Machine-learning estimates, not calculations

Compound, Symmetry, System, Theory, Result
SiC, F-43m, "Co_int(+1), 3C", estimated r2SCAN, activation energy for migration 2.53 eV
ZrO2, P42/nmc, "interstitial K atom carrying total charge +1, tetragonal", surrogate r2SCAN, energy barrier for diffusion (excluding formation) 1.62 eV